Ni2In4TaAs3O18 (100) [P2] was studied in ML-RPBE, where its adsorption energy of C by RPBE equals 4.21 eV.